Properties predicted by machine learning for real and hypothetical materials

## intermetallic Ir2Be2Ga (110) in I4/mmm
ML-DFT-r2SCAN results
r²SCAN adsorption energy of C: 2.3 eV

## amorphous zinc gallium aluminum oxide (Ga/(Zn+Ga+Al) = 0.36, Al/(Zn+Ga+Al) = 0.18)
ML-DFT-r2SCAN results
remark: a learned potential made the glass
ε(0): 11

## RuAl (110)/Sr-terminated SrHfO3 (010) (orthorhombic perovskite structure)
ML-r²SCAN+rVV10 with HSE06 band edges results
Ec − EF at the interface: 2.4 eV

## TaRuSb (tantalum ruthenium antimonide) in F-43m, Sn-for-Sb substitution
ML-r²SCAN with HSE06 band edges results
remark: further charges may be stable
ε(0/-) − Ev: 0.0 eV

## CaTa on a-ZrO2
ML-DFT-r2SCAN results
remark: a learned potential made the glass; this method failed a lab check
effective work function (EWF): 3.5 eV

## osmium sesquisilicide (Os2Si3) in Pbcn, Ta-for-Si substitution
ML-r²SCAN with HSE06 band edges results
remark: further charges may be stable
ε(0/-) − Ev: 1.2 eV

## Au4Pd6Mo2Mn4Hf in P4/mmm
ML-DFT-r2SCAN results
plasma frequency: 3.2 eV

## Cu5ScO4 (copper scandium oxide) in Immm
ML-DFT-r2SCAN results
optical dielectric constant: 7.7

## TiSn7O16 (titanium tin oxide) in Immm, Nb-for-Ti substitution
ML-DFT-HSE06 results
remark: further charges may be stable
ε(0/-) − Ev: 3.8 eV

## La(001) on PtSi(011) (MnP structure)
ML-r²SCAN+rVV10 results
remark: this method failed a lab check
work of separation W_sep: 3.2 J/m²

## intermetallic Sc3RuGa2Al3 in P-62m
ML-DFT-r2SCAN results
plasma frequency: 3.1 eV

## NH4CdPO4·H2O in Pnma, W on H's site
ML-r²SCAN with HSE06 band edges results
remark: further charges may be stable
ε(+/0) − Ev: 3.8 eV

## intermetallic La6YAl (104) in P4/mmm
ML-DFT-r2SCAN results
DFT-r2SCAN H2O adsorption energy: -0.9 eV

## hexagonal Cd (0001)/cubic SrF2 (110)
ML-r²SCAN+rVV10 with HSE06 band edges results
remark: this method failed a lab check
Ec − EF at the interface: 3.3 eV

## Ni3Bi on a-ZrO2, with 2 O/nm² at the interface
ML-DFT-r2SCAN results
remark: a learned potential made the glass
unrelaxed interfacial separation energy per unit area: 1.2 J/m²

## Sc3Se in Pnma, neutral Sc vacancy, Sc-rich
ML-DFT-r2SCAN results
defect formation energy: 1.5 eV